Approximate values: calculated results with some random noise added.

Within the approximate r²SCAN (VASP, on a learned potential's structure, mesh ang: 32) approximation, the GB segregation energy E_seg per defect for the P-segregated Σ5(310) boundary in Cu (interstitial position 1) takes the value about 0.28 eV.
With approximate r²SCAN (Ansatz, on a learned potential's structure, mesh ang: 32), the GB segregation energy E_seg per defect for Mo Σ3(110) twist GB with O_i at site 1 is -1.42 eV.
Turning to the Cl-segregated Σ5(310) boundary in W (interstitial position 1), the approximate r2SCAN meta-GGA GB segregation energy E_seg per defect amounts to -3.95 eV.
The approximate LDA (Quantum ESPRESSO, on a learned potential's structure) data give the GB segregation energy E_seg per defect for a Σ27(115) grain boundary in Ir with P at interstitial site 1 as -3.06 eV.
Approximate r2SCAN meta-GGA | a Σ5 twist (100) grain boundary in Mo, second form, with S in hole 2 | GB segregation energy E_seg per defect | -2.69 eV
Next is the Ru (10-15) GB co-doped with C (interstitial positions 1 and 2) and O (small-volume substitutional position), where approximate r2SCAN meta-GGA puts the GB segregation energy E_seg per defect at -1.47 eV.
Turning to a Σ3(111) W GB with F inserted in cavity 1, the approximate r²SCAN (VASP, on a learned potential's structure, coarse mesh) GB segregation energy E_seg per defect amounts to -2.53 eV.
In this work, the GB segregation energy E_seg per defect for Rh Σ3(112) with Cl_i at each of GB sites 1 and 3 at the approximate r2SCAN meta-GGA level is about -2.02 eV.
For a system consisting of a Σ19(116) Mo grain boundary with S at interstitial sites 1 and 3, the approximate r2SCAN meta-GGA GB segregation energy E_seg per defect is about -2.85 eV.
Here the GB segregation energy E_seg per defect for the P-doped Cu Σ3(112) GB (substitution at the open site) is given by approximate r2SCAN meta-GGA as -0.14 eV.
According to approximate r2SCAN meta-GGA, the GB segregation energy E_seg per defect for the co-doped Σ19(116) Rh grain boundary (H in interstice 1, S in interstice 3, H replacing Rh at the open site, P replacing Rh at the compact site) equals -1.13 eV.
Note that the approximate r2SCAN meta-GGA GB segregation energy E_seg per defect for a (10-12) grain boundary in Ru with O in hole 3 is -0.67 eV.
Approximate r2SCAN meta-GGA GB segregation energy E_seg per defect for a Σ13(510) Mo grain boundary with O at interstitial site 1 and O substituted at the loose site: about -2.1 eV.
Checked the approximate r2SCAN meta-GGA GB segregation energy E_seg per defect for a Σ11(332) grain boundary in Cu with S for its roomy atom and got about -0.42 eV.
Method: approximate r²SCAN (Ansatz, relaxing); property: GB segregation energy E_seg per defect; structure: a Σ19(116) W grain boundary with B at interstitial sites 1 and 2; value: about -3.46 eV.
